| crystal | space group | case | method | remark | result |
|---|---|---|---|---|---|
| orthorhombic SrNdGaO4 | Pna2_1 | Fe substitutional on Nd | ML-HSE06 | further charges may be stable; 4f levels left out | acceptor ionization energy (0/1-) 2.7 eV |
| Be3GaSe2S2 | Cc | - | ML-G0W0 with spin-orbit coupling | - | predicted band-gap energy 3.1 eV |
| In₃Cu₃P₃PbW₆(111) surface | #123 | - | ML-r2SCAN+rVV10 | - | surface energy 1.5 J m⁻² |
| Nb₃O₇F | #8 | - | ML-r²SCAN | without LO-TO splitting | top zone-centre optical mode 916 1/cm |
| Fm-3m TiN(100) on I-42d ZnGeAs2(101) | - | - | ML-r2SCAN+rVV10 with HSE06 band edges | this method failed a lab check | Φ_Bn 0.7 eV |
| ZnPt₅Pd₄ | #123 | - | ML-r²SCAN | - | predicted band-gap energy 0.0 eV |
| CuNbWO6 | P-421m | (001) surface, from the bulk band edges | ML-HSE06 | - | ionization potential (IP) 6.2 eV |
| In(101) on top of YF₃(001) | - | - | ML-r2SCAN+rVV10 with HSE06 band edges | - | Φ_Bn 3.9 eV |
| amorphous Sn37Al25In22Ga16 oxide | - | - | ML-r2SCAN+rVV10 | a learned potential made the glass | Young modulus 129 GPa |
| Ir2CoGa | I4/mmm | - | ML-r²SCAN | - | predicted band-gap energy 0.0 eV |
| Al₃ZrB(321) surface | #221 | - | ML-r2SCAN+rVV10 | - | surface energy 1.4 J m⁻² |
| C₁₂H₁₈N₄Se₂ | #56 | Se monovacancy (VSe) | ML-DD-RSH-CAM | further charges may be stable | (1+/0) donor level above the valence band 1.3 eV |
| Ti₂Pd/c-BN(001) Schottky junction | - | - | ML-r²SCAN | - | interface energy E_int 2.3 J m⁻² |
| GaRhTi(110) surface | #216 | from the bulk band edges | ML-r²SCAN | - | ionization potential (IP) 4.5 eV |
| AuRhTi₂(110) surface | #65 | - | ML-r²SCAN | - | surface energy 1.9 J m⁻² |
| Hf3Zn4Pt21Rh5 | F-43m | (111) surface | ML-r²SCAN | - | surface energy 1.8 J m⁻² |